crystal	functional	remark	estimated Tauc bandgap Eg [eV]
a-Al2O3-La2O3-ZrO2-SiO2 (molar ratio 44.3:19.7:21.3:14.8)	ML-r²SCAN with HSE06's shift	a learned potential made the glass; this method failed a lab check	5.83